| crystal | space group | system | theory | remark | result |
|---|---|---|---|---|---|
| TiS2–ML MoS2 interface | - | - | ML-r2SCAN+rVV10 | - | Wad (unrelaxed) 0.28 J/m^2 |
| MnSiO3 | C2/c | Mn on Si's site, in the growth that favours it most | ML-r2SCAN with HSE06 band edges | further charges may be stable | defect formation energy at mid-gap 1.04 eV |
| In0.5Al0.5Sb/Al0.125In0.875As0.375Sb0.625 on GaSb(001) | - | - | ML-HSE06 with spin–orbit coupling | this method failed a lab check | conduction band offset Ec(Al0.125In0.875As0.375Sb0.625) − Ec(In0.5Al0.5Sb) -0.81 eV |
| La4YC10 | I4/mcm | (101) surface | ML-r²SCAN | - | γ_surf 0.96 J/m^2 |
| Fe3Si on Si(001) | - | - | ML-r2SCAN with HSE06 band edges | this method failed a lab check | φBn 0.51 eV |
| melt-quenched amorphous Sb–B–Se (35 at.% Sb, 5 at.% B and 60 at.% Se) | - | - | ML-r2SCAN+rVV10 | a learned potential made the glass | elastic modulus 18.9 GPa |
| melt-quenched amorphous Ni–Ta–B (38 at.% Ni, 19 at.% Ta and 43 at.% B) | - | - | ML-r²SCAN | a learned potential made the glass | mass density ρm 10.29 g/cm3 |
| amorphous Al51Si26Ti23 oxide | - | - | ML-r²SCAN | a learned potential made the glass | predicted electronic gap counting tail states 3.12 eV |
| monolayer WS2 on Bi(01-12) | - | - | ML-r2SCAN+rVV10 | - | Wad (unrelaxed) 0.34 J/m^2 |
| melt-quenched amorphous GaHfBaAlOx (Ga:Hf:Ba:Al = 38:37:16:9) | - | - | ML-r2SCAN+rVV10 | a learned potential made the glass | per-atom formation energy -3.00 eV atom⁻¹ |
| tetragonal Ga5NiCa | #123 | neutral nickel vacancy defect (VNi), at the Ni-rich extreme | ML-r²SCAN | - | defect formation enthalpy ΔHf 1.69 eV |
| triclinic K2Co2Si2O9 | #2 | silicon-on-potassium antisite (SiK) | ML-DD-RSH-CAM | further charges may be stable | (0/+) CTL above the VBM 3.31 eV |
| melt-quenched amorphous Al-Zr-Hf-O-N (cation ratio Al:Zr:Hf = 84:11:5, N/(N+O) = 0.26) | - | - | ML-r2SCAN+rVV10 | a learned potential made the glass | elastic modulus 172 GPa |
| tetragonal Ga4CuCo3 | #123 | (001) surface plane | ML-r²SCAN | - | γ_surf 1.45 J/m^2 |
| Fe2Cu3O6 | Pmmm | neutral Cu vacancy, Cu-rich | ML-r2SCAN+rVV10 | - | defect formation enthalpy ΔHf 1.99 eV |
| Zr2MoRh | P4/mmm | - | ML-r²SCAN | - | plasma frequency ωp 5.05 eV |
| monoclinic Sn2CoFe | #10 | (100) surface plane | ML-r2SCAN+rVV10 | - | vacuum work function 4.44 eV |
| FeNbTe3 | P21/m | neutral Fe vacancy, Fe-rich | ML-r2SCAN+rVV10 | - | defect formation enthalpy ΔHf 0.63 eV |
| xenotime TbPO4 | - | zirconium incorporated on the terbium sublattice (ZrTb) | ML-r2SCAN with HSE06 band edges | further charges may be stable; 4f levels left out | (0/+) CTL above the VBM 5.11 eV |
| Ca6Ni | P-1 | (11-2) surface | an ML model of the study of adsorption in HSE06 (starting from r2SCAN's structures) | - | ΔE_Cl* (HSE06) -3.01 eV |
| Au2Ni2In | Pbam | (110) surface | ML-r²SCAN | - | γ_surf 1.17 J/m^2 |
| rhombohedral Mo3P2 | #166 | P_{i} diffusion, path: the easiest | ML-r2SCAN on a learned potential's paths | - | activation energy for migration 1.33 eV |
| Ta3Sn on 6H-SiC(000-1) | - | - | ML-r2SCAN with HSE06 band edges | this method failed a lab check | φBn 1.39 eV |
| trigonal V2CaGeO8 | #147 | - | ML-HSE | - | predicted band-gap energy 4.72 eV |
| tetragonal MnCsP | #129 | at a temperature of 300 K | ML-r2SCAN+rVV10 | - | lattice thermal conductivity without isotope scattering 4.2 W/m·K |
| Tl2Cr2US6 | C2/m | - | ML-r2SCANh | - | total (electronic + ionic) dielectric constant 17.6 |
| Ca11In3Ga4 | Fm-3m | - | ML-r²SCAN | - | compression modulus 33.4 GPa |
| tetragonal ZnAgP | #129 | (001) surface plane | ML-r2SCAN+rVV10 | - | γ_surf 0.66 J/m^2 |
| TiSe2 (0001)/Ga7Te10 (01-12) interface | - | - | ML-r2SCAN+rVV10 | this method failed a lab check | W_sep 0.25 J/m^2 |
| tetragonal Al6WNb | #123 | - | ML-r²SCAN | - | compression modulus 147 GPa |
| La3Si2Sb3Te9 | Pnma | - | ML-HSE | - | optical dielectric constant 14.8 |
| La2RhGe3 | Fmmm | (110) surface | ML-r2SCAN+rVV10 | - | vacuum work function 3.58 eV |